Machine-learning estimates for possibly hypothetical materials (not first-principles results)

With ML-r²SCAN+rVV10 with HSE06 band edges, we obtain for Mn vacancy in MnGaSbSe (R3m) (in the growth that favours it most) (remark: further charges may be stable) a defect formation energy at mid-gap of 0.4 eV.
Calculations on H on the O site (H_O) in protactinium(V) oxide (Pa2O5) (#8) (under the most favorable growth conditions for the defect) with ML-r²SCAN with HSE06 band edges (remark: further charges may be stable) yield a defect formation energy at mid-gap of -0.2 eV.
With ML-r²SCAN with HSE06 band edges, we obtain for C on the O site (C_O) in magnesium pyrovanadate (Mg2V2O7) (#14) (under the most favorable growth conditions for the defect) (remark: further charges may be stable) a defect formation energy at mid-gap of 5.2 eV.
With ML-r²SCAN with HSE06 band edges, we obtain for a B-on-Pb antisite defect (B_Pb) in Pb2(BO3)Br (#150) (under the most favorable growth conditions for the defect) (remark: further charges may be stable) a defect formation energy at mid-gap of 2.0 eV.
With an ML model of the study of a defect (r²SCAN, against HSE06's band edges), we obtain for Ag on the Ge site (Ag_Ge) in LiSi2GeAs3P (#4) (remark: further charges may be stable) a ΔE_f of the defect at midgap under optimal growth conditions for its formation of 1.7 eV.
Calculations on La on the Ca site (La_Ca) in Ca2ScSbO6 (#14) (under the most favorable growth conditions for the defect) with ML-r²SCAN with HSE06 band edges (remark: further charges may be stable) yield a defect formation energy at mid-gap of -0.4 eV.
Calculations on N on the S site (N_S) in zinc scandium indium sulfide (ZnScInS3) (#63) (under the most favorable growth conditions for the defect) with ML-r²SCAN+rVV10 with HSE06 band edges (remark: further charges may be stable) yield a defect formation energy at mid-gap of 1.1 eV.
Calculations on H in an interstitial position (H_i) in boron monoselenide (BSe) (#194) with an ML model of the study of a defect (r²SCAN+rVV10, against HSE06's band edges) (remark: further charges may be stable) yield a ΔE_f of the defect at midgap under optimal growth conditions for its formation of 2.4 eV.
With ML-r²SCAN with HSE06 band edges, we obtain for Al on the Be site (Al_Be) in chalcopyrite BeSiP2 (under the most favorable growth conditions for the defect) (remark: further charges may be stable) a defect formation energy at mid-gap of 0.1 eV.
Calculations on a Mo-on-W antisite defect (Mo_W) in tungsten molybdenum sulfide (WMoS4) (#164) (under the most favorable growth conditions for the defect) with ML-r²SCAN+rVV10 with HSE06 band edges (remark: further charges may be stable) yield a defect formation energy at mid-gap of -0.1 eV.
Calculations on Zr on La's site in LaP3O9 (P21/m) (in the growth that favours it most) with ML-r²SCAN with HSE06 band edges (remark: further charges may be stable) yield a defect formation energy at mid-gap of 1.8 eV.
Calculations on the O vacancy (V_O) in Pb3SiO5 (#4) (under the most favorable growth conditions for the defect) with ML-r²SCAN with HSE06 band edges (remark: further charges may be stable) yield a defect formation energy at mid-gap of 1.1 eV.